Learned estimates of DFT results for materials that may not exist (not first-principles results):

[ML-r2SCAN+rVV10] Nb–Si–Sc–O glass (25.3 at.% Nb, 2.6 at.% Si, 1.5 at.% Sc and 70.6 at.% O) (remark: a learned potential made the glass): Young's modulus = 65 GPa
[ML-DFT-HSE06] AgGaSi2Se6 [Cc]: predicted band gap = 2.64 eV